Every entry in this file is a machine-learned estimate of what the listed functional would return, not a calculated or measured result. Some random noise has been added.

Method: ML-r2SCAN; property: segregation energy (minimum dopant energy over interface sites minus its energy within the semiconductor); structure: Ga on the Si sublattice at the plane of contact between amorphous Sc0.8Y0.2O1.5 and Si(001) (remark: an idealized interface; a learned potential made the glass); value: about -0.07 eV.
What does ML-r2SCAN give for the solute segregation energy (energy with the dopant at its preferred interface site less that with it in the semiconductor) of Mg on the Si sublattice at the interface between Ti3Au and Si(001) (remark: an idealized interface)? -2.8 eV.
Estimated pair dissociation energy (energy needed to split the neutral pair into isolated neutral defects) for the first-neighbour pair formed by a single Ti interstitial and a single Li interstitial in germanium (ML-HSE06): 1.0 eV.
Going by ML-HSE06, the neutral-pair binding energy for Co substituting for Ga with B at an interstitial site as its nearest neighbour in wurtzite GaN should be about 2.86 eV.
We report the ML-r2SCAN work of separation (relaxed separated slabs minus the joined interface, per unit area, with the impurity on its preferred side) for Ti(0001)/SnO2(110) (rutile structure) with 2/3 ML of Cr between film and substrate (remark: not checked against measurements) as 5.2 J/m2.
Our ML-r2SCAN estimate of the relaxed work of separation (cost per unit area of detaching the film, with the impurity on the more favourable face) for Co(0001) on Ta2O5(100) (B-type pentoxide structure) with 0.60 ML of B where the two meet (remark: not checked against measurements) is about 1.5 J/m².
For the relaxed film-substrate work of separation of the Au(111)/NbN(001) (rock salt structure) stack with Mn at an areal density of 12.2 nm^-2 between the layers (remark: this method has passed no lab check, and failed one on pairs that react), ML-r2SCAN+rVV10 yields 3.8 J/m².
System: the Au(001)/rutile-type IrO2(110) interface with 13.8 atoms/nm² of H (remark: this method has passed no lab check, and failed one on pairs that react); functional: ML-r2SCAN+rVV10; relaxed separation work: about 0.5 J/m2.
Density functional theory with ML-HSE06 puts the interstitial binding energy (relative to the existing neutral cluster and a distant neutral interstitial, positive if bound) for an interstitial N atom held at the dopant-decorated vacancy Bi2V in Ge (Fd-3m) at 2.07 eV.
ML-HSE06 | the Se-on-As substitution directly beside the Si-on-As substitution in zinc-blende GaAs | binding energy (cost of moving the two defects far apart, all species neutral) | about 1.1 eV
According to ML-r2SCAN+rVV10, the work of separation for a layer of Pt(111) on a substrate of baddeleyite-type ZrO2(001) with a sheet density of 1.2e15 Mg atoms per cm² sandwiched between them (remark: this method failed a lab check: a work of adhesion's change between two substrates) equals about 1.7 J/m².
The ML-HSE06 pair binding energy (neutral charge states, negative if unbound) for TiO2 (I41/amd) with As occupying one O site sitting right next to As occupying one Ti site is about 2.5 eV.
